Surrogate-model predictions

ThTe (111) [Pm3̄m] on Pt₃Si (111̄) [C2/m] by ML-r2SCAN+rVV10 -> W_sep 4.51 J/m^2
P-4m2 AlInP2(100) [zincblende (110)] on Pnma Sb2Se3(100) by ML-r2SCAN+rVV10 -> W_sep 0.43 J/m^2
Pm-3m TmAu(110) on P42/mnm SnO2(110) by ML-r2SCAN+rVV10 (remark: this method failed a lab check: work of separation) -> W_sep 2.88 J/m^2
P3221 SiO2(10-10) on I-42d CaGeN2(100) by ML-r2SCAN+rVV10 -> W_sep 3.66 J/m^2
Cmcm Pd3S(001) on I4/mcm Mo2B(211) by ML-r2SCAN+rVV10 -> W_sep 3.29 J/m^2
NiSb₂ (101) [Pnnm] on InSb (100) [F4̄3m] by ML-r2SCAN+rVV10 (remark: this method failed a lab check: work of separation) -> W_sep 0.98 J/m^2
RuAl (111) [Pm3̄m] on MgCl₂ (0001) [P3̄m1] by ML-r2SCAN+rVV10 (remark: this method failed a lab check: work of separation) -> W_sep 0.45 J/m^2
P-6m2 LiPd(0001) on Im-3m W(110) by ML-r2SCAN+rVV10 -> W_sep 3.99 J/m^2
Cu (111) [Fm3̄m] on ZnGeAs₂ (100) [I4̄2d] by ML-r2SCAN+rVV10 (remark: this method failed a lab check: work of separation) -> W_sep 1.75 J/m^2
Co (0001) [P6₃/mmc] on ZrSiS (001) [P4/nmm] by ML-r2SCAN+rVV10 -> W_sep 1.76 J/m^2
Fm-3m ScS(100) on C2/m BiS2(110) by ML-r2SCAN+rVV10 (remark: this method failed a lab check: work of separation) -> W_sep 1.02 J/m^2
Lu (0001) [P6₃/mmc] on CaSO₄ (100) [Cmcm] by ML-r2SCAN+rVV10 (remark: this method failed a lab check: work of separation) -> W_sep 1.14 J/m^2
HfMo₂ (111) [Fd3̄m] on TiS₃ (101̄) [P2₁/m] by ML-r2SCAN+rVV10 (remark: this method failed a lab check: work of separation) -> W_sep 4.03 J/m^2
Mg (101̄1) [P6₃/mmc] on TiTc (100) [Pm3̄m] by ML-r2SCAN+rVV10 -> W_sep 3.14 J/m^2
Mo₃Si (100) [Pm3̄n] on LaP (100) [Fm3̄m] by ML-r2SCAN+rVV10 (remark: this method failed a lab check: work of separation) -> W_sep 2.05 J/m^2
Pm-3m HfRu(110) on Pbcn W2C(111) by ML-r2SCAN+rVV10 -> W_sep 4.39 J/m^2
Fm-3m Al(110) on Pnma GdScO3(110) by ML-r2SCAN+rVV10 (remark: this method failed a lab check: work of separation) -> W_sep 1.47 J/m^2
Rb₂SnCl₆ (111) [Fm3̄m] on CaZn₂P₂ (0001) [P3̄m1] by ML-r2SCAN+rVV10 -> W_sep 0.34 J/m^2
ThNi₂ (101̄0) [P6/mmm] on HfTe₃ (001) [P2₁/m] by ML-r2SCAN+rVV10 -> W_sep 2.08 J/m^2
V₂AlC (0001) [P6₃/mmc] on LuS (100) [Fm3̄m] by ML-r2SCAN+rVV10 -> W_sep 2.46 J/m^2
Ni (110) [Fm3̄m] on Ga₂Te₅ (100) [I4/m] by ML-r2SCAN+rVV10 (remark: this method failed a lab check: work of separation) -> W_sep 2.22 J/m^2
ThO₂ (110) [Fm3̄m] on La₂O₂Te (101) [I4/mmm] by ML-r2SCAN+rVV10 -> W_sep 1.23 J/m^2
C2/m Pt3Si(11-1) on R-3m NaRhO2(0001) by ML-r2SCAN+rVV10 (remark: this method failed a lab check: work of separation) -> W_sep 1.22 J/m^2
Cu₃Al (100) [Pmmn] on Nb₂C (100) [Pnma] by ML-r2SCAN+rVV10 -> W_sep 3.21 J/m^2
Pnma Co2Si(001) on P6/mmm NbAu2(10-10) by ML-r2SCAN+rVV10 -> W_sep 4.41 J/m^2
Ti₃O (101̄0) [P3̄1c] on Li (100) [Im3̄m] by ML-r2SCAN+rVV10 -> W_sep 1.9 J/m^2
I4/mcm Nb5Ge3(110) on P6/mmm YSi2(11-20) by ML-r2SCAN+rVV10 -> W_sep 2.9 J/m^2
ThNi₂ (0001) [P6/mmm] on Ca₃V₂O₈ (100) [C2/m] by ML-r2SCAN+rVV10 (remark: this method failed a lab check: work of separation) -> W_sep 1.29 J/m^2
Sb₂Te (0001) [P3̄m1] on Ni₃Se₂ (011̄2) [R32] by ML-r2SCAN+rVV10 -> W_sep 0.33 J/m^2
LiPd (0001) [P6̄m2] on Cs₂PtC₂ (101̄0) [P3̄m1] by ML-r2SCAN+rVV10 (remark: this method failed a lab check: work of separation) -> W_sep 0.68 J/m^2
Cr₃Si (111) [Pm3̄n] on TaP (101) [I4₁md] by ML-r2SCAN+rVV10 -> W_sep 4.37 J/m^2
I4/mcm Hf2Si(211) on I4/mmm VNi3(101) by ML-r2SCAN+rVV10 -> W_sep 4.88 J/m^2